Machine-learning estimates for known or invented materials (not simulated directly)

With ML-HSE06, on the structure from r²SCAN+U, we obtain for pseudobrookite CoTi₂O₅ a high-frequency dielectric constant of 4.8.
Calculations on largely disordered Zr3Ag on amorphous HfO2 with ML-r2SCAN (remark: a learned potential made the glass) yield a work of adhesion Wad for rigid separation of 3.6 J/m^2.
With ML-PBEsol, we obtain for LuW₄B (#191) a bulk resistivity at room temperature of 24 micro-ohm cm.
Calculations on the Ag₃Sn/SiGe(110) contact with ML-r2SCAN yield an interface energy E_int of 0.8 J/m^2.
With ML-r²SCAN+rVV10, we obtain for Si₀.₇₃B₀.₁₆Nb₀.₁₁O₀.₄₇N glass (remark: a learned potential made the glass) a tensile modulus of 169 GPa.
With ML-r²SCAN with HSE06 band edges, we obtain for Si on B's site in BaAl2O(BO3)2 (R32) (in the growth that favours it most) (remark: further charges may be stable) a ΔHf (EF = E_VBM + Eg/2) of 2.0 eV.
With ML-r²SCAN with HSE06's shift, we obtain for Al₂O₃-SiO₂-HfO₂ glass (13.9 mol% SiO₂ and 12.2 mol% HfO₂, balance Al₂O₃) (remark: a learned potential made the glass; this method failed a lab check) a predicted Eg (Tauc) of 6.0 eV.
Calculations on Ca₂Mg₃ZrTl₆ (101) (#6) with ML-r2SCAN yield a workfunction of 3.6 eV.